ML estimates for possibly hypothetical materials

According to ML-r²SCAN, Y3MgNb4Pt2 (Fmmm) has an estimated VBM–CBM gap of 0.00 eV.
At the ML-r²SCAN+rVV10 level, amorphous Al72Mg22Lu6 oxide (remark: a learned potential made the glass) shows a mass density of 3.57 g/cm³.
According to an ML model of the study of a defect (r²SCAN, against HSE06's band edges), a K interstitial defect in RhZr24O47 (P1) (remark: further charges may be stable) has a ΔH_f of the defect at E_F = E_VBM + E_g/2 in its most favorable growth limit of 5.15 eV.
According to ML-r²SCAN with HSE06 band edges, Ce on the vanadium site in CaCe2V2Se2O5 (P1) (remark: further charges may be stable) has a charge-state transition level (0/1-) referenced to the VBM of 1.91 eV.
At the ML-DD-r²SCANH with spin-orbit coupling level, Na6Sr4TaSbO12 (F222) shows an estimated VBM–CBM gap of 6.28 eV.
At the ML-r²SCAN with HSE06 band edges level, a LaPd5/Si(110) stack (remark: this method failed a lab check) shows a φ_Bn of 0.62 eV.
At the ML-r²SCAN+rVV10 level, the inverse perovskite Ti3InN(111)/cubic BP(110) interface (remark: this method failed a lab check) shows an ideal work of separation (W_sep) of 3.58 J/m^2.
At the ML-HSE06 with spin–orbit coupling level, the InxGa1−xP (x = 0.1875)/Al0.6875Ga0.3125As0.8125Sb0.1875 heterojunction on GaAs(001) (remark: this method failed a lab check) shows a barrier height for electrons going from In0.1875Ga0.8125P to Al0.6875Ga0.3125As0.8125Sb0.1875 of 0.01 eV.